Estimates from a network trained on simulations (not first-principles results):

crystal & symmetry & method & remark & result \\
\hline
B$_{3}$BeO$_{6}$Rb & Pna2$_{1}$ & ML-r2SCAN meta-GGA & without LO-TO splitting & highest zone-center phonon frequency 1545 cm-1 \\
IrMoTiZn & P$\bar{4}$m2 & ML-r2SCAN meta-GGA & - & formation energy -0.41 eV/atom \\
Si$_{0.84375}$Ge$_{0.15625}$/InAs heterostructure grown on AlAs(001) & - & ML-HSE06 + SOC & this method failed a lab check & hole barrier from the first layer into the second -0.33 eV \\
GdRu2Si2 & I4/mmm & ML-r2SCAN meta-GGA & - & plasma frequency 4.47 eV \\
B$_{4}$BiTe$_{3}$ & I4/mmm & ML-r2SCAN meta-GGA & - & formation energy 0.23 eV/atom \\
CoO$_{6}$TaW & P4$_{2}$nm & ML-r2SCAN+U & - & bulk modulus 209 GPa \\
Fd-3m LaRh2(110) on Ia-3 Gd2O3(110) & - & ML-r2SCAN+rVV10 & this method failed a lab check & work of separation 1.95 J/m² \\
Fe$_{5}$Gd$_{3}$O$_{12}$ & R3 & ML-HSE06 hybrid DFT & - & formation energy -2.40 eV/atom \\
La0.5Y0.5Al0.75In0.25O3/CaTiO3 on Ca0.5Pb0.5HfO3(001) & - & an ML model of a dielectric-dependent hybrid + SOC & this method failed a lab check & hole barrier from the first layer into the second -0.37 eV \\
Al-doped Pt at 500 K & - & ML-r2SCAN meta-GGA & - & free energy of segregation to grain boundaries -0.03 eV \\
RuAl(110)/single-layer SnSe junction & - & ML-r2SCAN+rVV10 & - & unrelaxed work of separation 2.73 J/m² \\
glassy Zr-Al-B-O-N (cation ratio Zr:Al:B = 52:35:13, N/(N+O) = 0.16) & - & ML-r2SCAN+rVV10 & a learned potential made the glass & density 4.47 g/cm³ \\